Surrogate-model predictions

compound  space group  case  theory  binding energy (positive = bound) for Nb_{Hf}^{+} + Cr_{i}^{+} -> (Nb_{Hf}-Cr_{i})^{2+} [eV]
monoclinic HfO2  P21/c, monoclinic  defect pair of interstitial chromium and niobium substituting for hafnium  ML-predicted HSE06 hybrid DFT  -0.06